Y5Al3Ga2Pd5 (space group No. 12) by ML-DFT (r2SCAN) => estimated E_g 0.00 eV
Sc3GeTe2 (space group No. 71) by ML-r2SCAN+rVV10 => estimated E_g 0.00 eV
ZnFe3PW (space group No. 35) by ML-DFT (r2SCAN) => estimated E_g 0.00 eV
Y3Bi2Si4 (space group No. 12) by ML-DFT (r2SCAN) => estimated E_g 0.00 eV